Predictions of a model fitted to DFT for materials that may not exist (not first-principles results):

Crystal	Space group	Functional	Result
AlIn2CuNi2Sb2	P4mm	ML-r2SCAN	mean interband ε2 from 800 to 2500 nm 34.1
IrSi (011) covered by Pb (001)	-	ML-r2SCAN+rVV10	spacing 2.02 Å
Cs3KIr4Se16	I41/a	ML-r2SCAN	largest spin moment within a sphere 0.44 μB
UB₆O₁₂	Pc	ML-r2SCAN	predicted least direct gap 2.31 eV
Sc₂RhAl₃	R3̄m	ML-r2SCAN	reflectance (633 nm) 60.1 %
Rb2Pt3CrSe6	C2/m	ML-r2SCAN+rVV10	Poisson ratio 0.312
Mg₂Pd₃O₈	C2/m	ML-r2SCAN+U	predicted gap slope with log volume -1.12 eV
Fd-3m C(100) on Pnma YFeO3(110)	-	ML-r2SCAN+rVV10	interface dipole 2.05 eV
Hf16BiB3Te12	Pm-3m	ML-r2SCAN	bulk over shear modulus 1.55
TaVNi2Ir2Au2	P4/mmm	ML-r2SCAN	mean interband ε2 from 800 to 2500 nm 49.7
Hf₂Zr₂O₇	P1	ML-r2SCAN+U	hydrostatic bulk modulus 193 GPa
I-42d ZnSnAs2(101) on P63/mmc InSe(0001)	-	ML-r2SCAN+rVV10 with HSE06 band edges	conduction offset (film less substrate) 0.30 eV